Values estimated by a neural network:

ML-r²SCAN run on FeLi₇N₄ in #11 finished: permittivity at 633 nm (ε1) = 5.7
ML-r2SCAN+rVV10 run on potassium lanthanum sulfide (KLaS₂) in #166 finished: hole mass (along c) = 3.9 m_e
ML-r²SCAN run on Ga₂Zn₅Ti₄ in #156 finished: reflectance (650 nm) = 54.5 %
ML-r2SCAN+SOC run on C₈H₆PbCl₂Rh₄ in #63 finished: valence spin splitting coefficient α = 0.0000 eV Å
ML-r²SCAN run on dititanium carbide (Ti₂C) in #164, V_Ti⁰, μ_Ti at the Ti-rich limit finished: change of net moment = 0.01 μB
ML-r²SCAN run on TcPbO₄Cl in #5 finished: distance to the next conduction band = 0.11 eV
ML-r2SCAN+U run on CoBa₆F₁₂ in #2 finished: hydrostatic bulk modulus = 47 GPa
ML-r²SCAN run on Si2SnO6 in P2/m finished: elastic constant (C44) = 59.0 GPa
ML-r2SCAN, against HSE06's band edges run on Be₄BO₄N in #160, Li_Be finished: defect's deepest level, from the nearer band edge = 1.25 eV
ML-r2SCAN with HSE06 band edges run on Ti₃SiC₂ on a Si(001) substrate, with N segregation (remark: this method failed a lab check) finished: hole barrier = 0.71 eV
ML-r²SCAN run on ScMn3Al3In2Te12 in P-1 finished: electron mass (along c) = 1.80 m_e
ML-r2SCAN+rVV10 run on GaCdLa₃Sr₂AsP₅ in #2 finished: bulk over shear modulus = 1.72
ML-r²SCAN run on Zr2Co2C3 in C2/m finished: bulk over shear modulus = 1.65
ML-r2SCAN+rVV10 with HSE06 band edges run on Hf₂MnTl₂S₆ in #12, S_Tl, defect formation energy minimized over growth conditions (remark: further charges may be stable) finished: formation energy with Fermi level at valence band top (charge 0) = 1.44 eV
ML-r²SCAN run on Na3Cr2Ga in P4/mmm finished: least unscreened plasma energy over polarisations = 1.01 eV
ML-r2SCAN, of the electrons alone, at long wavelengths run on Mg2In2O5 in Ima2 finished: birefringence = 0.045